# Estimates from a network trained on simulations (not first-principles results)

crystal; functional; remark; electron barrier [eV]
monolayer WSSe (Se side down) on AuAl2(111); ML-r2SCAN+rVV10 with HSE06 band edges; this method failed a lab check; 0.86
monolayer SnSe on a ZrSiS electrode; ML-r2SCAN+rVV10 with HSE06 band edges; this method failed a lab check; 1.33
monolayer WSi₂N₄ on a TiN(100) electrode; ML-r2SCAN+rVV10 with HSE06 band edges; this method failed a lab check; 0.08
monolayer MoSe₂ on a Ta₂Se electrode; ML-r2SCAN+rVV10 with HSE06 band edges; this method failed a lab check; 0.29
monolayer ZrNCl on a NbSe₂ electrode; ML-r2SCAN+rVV10 with HSE06 band edges; this method failed a lab check; 1.13
monolayer HfSe2 on Cr(100); ML-r2SCAN+rVV10 with HSE06 band edges; this method failed a lab check; 0.33
monolayer MoSSe (Se side down) on Cu3Au(111); ML-r2SCAN+rVV10 with HSE06 band edges; this method failed a lab check; 0.76
monolayer phosphorene on a NbC(100) electrode; ML-r2SCAN+rVV10 with HSE06 band edges; this method failed a lab check; 0.17
monolayer Bi₂Te₃ on a TaN(110) electrode; ML-r2SCAN+rVV10 with HSE06 band edges; this method failed a lab check; -0.68
monolayer MoSi₂N₄ on a Rh(100) electrode; ML-r2SCAN+rVV10 with HSE06 band edges; this method failed a lab check; 0.40
monolayer TiS3 on Ta2Se; ML-r2SCAN+rVV10 with HSE06 band edges; this method failed a lab check; 0.23
monolayer HfS₂ on a Cu(100) electrode; ML-r2SCAN+rVV10 with HSE06 band edges; this method failed a lab check; 0.29
monolayer TiS₃ on a NiSi₂(111) electrode; ML-r2SCAN+rVV10 with HSE06 band edges; this method failed a lab check; 0.21
monolayer ZrS₂ on a Rh(111) electrode; ML-r2SCAN+rVV10 with HSE06 band edges; this method failed a lab check; 0.64
monolayer SnSe on an As(011̄2) electrode; ML-r2SCAN+rVV10 with HSE06 band edges; this method failed a lab check; 1.02
monolayer BiOBr on a PtTe electrode; ML-r2SCAN+rVV10 with HSE06 band edges; this method failed a lab check; -0.04
monolayer Bi₂Te₃ on a ZrTe₂ electrode; ML-r2SCAN+rVV10 with HSE06 band edges; this method failed a lab check; -0.07
monolayer ZrS2 on TiS2; ML-r2SCAN+rVV10 with HSE06 band edges; this method failed a lab check; 0.86
monolayer ZrS2 on HfN(100); ML-r2SCAN+rVV10 with HSE06 band edges; this method failed a lab check; 0.32
monolayer ZrSe₂ on an Ir(111) electrode; ML-r2SCAN+rVV10 with HSE06 band edges; this method failed a lab check; 0.47
monolayer MoSi₂N₄ on a Pd(100) electrode; ML-r2SCAN+rVV10 with HSE06 band edges; this method failed a lab check; 0.50
monolayer SnSe₂ on a Sb(011̄2) electrode; ML-r2SCAN+rVV10 with HSE06 band edges; this method failed a lab check; 0.13
monolayer GeSe on Ru(0001); ML-r2SCAN+rVV10 with HSE06 band edges; this method failed a lab check; 0.81
monolayer α-In₂Se₃ (tetrahedral In down) on a Re(0001) electrode; ML-r2SCAN+rVV10 with HSE06 band edges; this method failed a lab check; 0.14
monolayer WSSe (Se side down) on a Tl(0001) electrode; ML-r2SCAN+rVV10 with HSE06 band edges; this method failed a lab check; 0.53
monolayer MoSi₂N₄ on an IrTe₂ electrode; ML-r2SCAN+rVV10 with HSE06 band edges; this method failed a lab check; 1.37
monolayer GeS on a Zr(0001) electrode; ML-r2SCAN+rVV10 with HSE06 band edges; this method failed a lab check; 1.31
monolayer MoSi₂N₄ on an AuIn₂(111) electrode; ML-r2SCAN+rVV10 with HSE06 band edges; this method failed a lab check; 0.26
monolayer InSe on a NbN(100) electrode; ML-r2SCAN+rVV10 with HSE06 band edges; this method failed a lab check; 0.27
monolayer PtSe₂ on a TiN(110) electrode; ML-r2SCAN+rVV10 with HSE06 band edges; this method failed a lab check; 0.80
monolayer Bi₂Te₃ on a VTe₂ electrode; ML-r2SCAN+rVV10 with HSE06 band edges; this method failed a lab check; -0.18
monolayer BiOI on a Zn(0001) electrode; ML-r2SCAN+rVV10 with HSE06 band edges; this method failed a lab check; -0.33